Predictions of a model fitted to DFT (not simulated directly):

[ML-r²SCAN] Zr2ReIn [P4/mmm]: ε″(633 nm) = 26
[ML-r²SCAN] Sr3Zn5CuPd9 [I4mm]: total DOS at the Fermi energy = 0.29 per eV per atom
[ML-r²SCAN+U] tetragonal CoPtTeO6 [P42nm, tetragonal]: saturation magnetization = 0.00 T
[ML-r²SCAN] tetragonal Sr3SnGa2 [P4/mmm, tetragonal]: elastic tensor component C13 = 24 GPa